formula & method & remark & result \\
\hline
amorphous Nb0.9Sc0.1O2.4 on 4H-SiC & ML-r2SCAN with hybrid band edges & a learned potential made the glass; this method failed a lab check & conduction-band offset ΔE$_{c}$ (Nb$_{0.9}$Sc$_{0.1}$O$_{2.4}$ relative to 4H-SiC) -0.2 eV \\
InAlAs$_{2}$ with an a-La$_{0.8}$Y$_{0.2}$O$_{1.5}$ overlayer & ML-r2SCAN with hybrid band edges & a learned potential made the glass; this method failed a lab check & conduction-band offset ΔE$_{c}$ (La$_{0.8}$Y$_{0.2}$O$_{1.5}$ relative to InAlAs$_{2}$) 1.8 eV \\
amorphous Mg1O0.73N0.18 on GaN & ML-r2SCAN with hybrid band edges & a learned potential made the glass; this method failed a lab check & conduction-band offset ΔE$_{c}$ (Mg$_{1}$O$_{0.73}$N$_{0.18}$ relative to GaN) 0.1 eV \\
ML WSe$_{2}$ with an a-Ti$_{0.6}$Nd$_{0.4}$O$_{1.8}$ overlayer & ML-r2SCAN with hybrid band edges & a learned potential made the glass; this method failed a lab check; 4f levels left out & conduction-band offset ΔE$_{c}$ (Ti$_{0.6}$Nd$_{0.4}$O$_{1.8}$ relative to WSe$_{2}$) 1.2 eV \\